Estimates, from a fitted model

compound | ML-estimated enthalpy of formation ΔH_f [eV per atom]
Cl4PdRb2 = -1.6
Mo1.36Pt0.64 = -0.18
Zn(GaBr4)2 = -1.1
SiF3 = -3.0
Pd2PtCl8 = -0.63
KBaBr3 = -2.4
KCs3Mo2O8 (space group P-3m1) = -2.2
SiGa0.72Cu1.28 = -0.05